1. Cu5Cr2O10 (P-1), neutral O vacancy, O-rich: ML-r2SCAN meta-GGA E_f 2.2 eV
2. ZrMnGe (Pmm2), neutral V_Mn, μ_Mn at the Mn-rich limit: ML-r2SCAN meta-GGA E_f 1.5 eV
3. MgAlON (R3m), neutral V_O, μ_O at the O-rich limit: ML-r2SCAN meta-GGA E_f 6.9 eV
4. Nb7Rh6 (R-3m), neutral Nb vacancy, Nb-rich: ML-r2SCAN meta-GGA E_f 2.2 eV
5. MnZnP₇ (P1), neutral V_Mn, μ_Mn at the Mn-rich limit: ML-r2SCAN meta-GGA E_f 3.1 eV
6. Cd₂Zn₃Cl₈ (P2₁/m), neutral V_Cd, μ_Cd at the Cd-rich limit: ML-r2SCAN+rVV10 E_f 0.5 eV
7. Sc2WSe6 (P321), neutral Se vacancy, Se-rich: ML-r2SCAN meta-GGA E_f 2.0 eV
8. Sc₂₁Ge₂C₆ (Fm3̄m), neutral V_C, μ_C at the C-rich limit: ML-r2SCAN meta-GGA E_f 2.1 eV
9. AgCuZnZrTe₄ (I4̄), neutral V_Zn, μ_Zn at the Zn-rich limit: ML-r2SCAN+rVV10 E_f 1.6 eV
10. Ga₄Si₃ (Pnma), neutral V_Si, μ_Si at the Si-rich limit: ML-r2SCAN meta-GGA E_f 1.4 eV
11. CrGaW₃N₆ (P6̄2m), neutral V_N, μ_N at the N-rich limit: ML-r2SCAN meta-GGA E_f 1.6 eV
12. CuAl (P2₁/m), neutral V_Cu, μ_Cu at the Cu-rich limit: ML-r2SCAN meta-GGA E_f 0.7 eV
13. Sr2AsO3N (Pnma), neutral N vacancy, N-rich: ML-r2SCAN meta-GGA E_f 1.9 eV
14. Ga2SbAs (P-4m2), neutral As vacancy, As-rich: ML-r2SCAN+rVV10 E_f 3.4 eV
15. Hg₂SiSe₄ (Pnma), neutral V_Se, μ_Se at the Se-rich limit: ML-r2SCAN+rVV10 E_f 1.5 eV
16. Sr₄Ga₂V₂Se₃ (P6₃/mmc), neutral v_Se, μ_Se at the Se-rich limit: ML-r2SCAN meta-GGA E_f 5.0 eV